Ca2AuGa7 (P4mm) / ML-r2SCAN / shear modulus: 27.1 GPa
orthorhombic V2HoO5 (Cmcm) / ML-r2SCAN+U / shear modulus: 62 GPa
monoclinic SnGaZr2 (P21/m) / ML-r2SCAN / shear modulus: 62 GPa
rhombohedral RbK3N4O12 (R32) / ML-r2SCAN / shear modulus: 7.9 GPa